Fe2Ge2O7 in C2/c, monoclinic, point defect N_O by ML-r2SCAN with HSE06 band edges (remark: further charges may be stable) → acceptor level (0/-) above E_v 2.15 eV
InFeZn3Se6 in R3, rhombohedral, point defect Va_Zn by ML-r2SCAN with HSE06 band edges (remark: further charges may be stable) → acceptor level (0/-) above E_v 0.73 eV